Neural-network predictions for possibly hypothetical materials:

## amorphous P8Ge18Se70Zr4
ML-DFT (r2SCAN) results
remark: a learned potential made the glass
DC dielectric constant: 9.0

## a-AlSiOxNy (Al:Si = 53:47, O:N = 63:37)
ML-DFT (r2SCAN) results
remark: a learned potential made the glass
DC dielectric constant: 7.9

## a-In0.67Mg0.19Sn0.14O1.475
ML-DFT (r2SCAN) results
remark: a learned potential made the glass
DC dielectric constant: 15.1

## a-Si0.27Sb0.08Se0.45S0.2
ML-DFT (r2SCAN) results
remark: a learned potential made the glass
DC dielectric constant: 7.07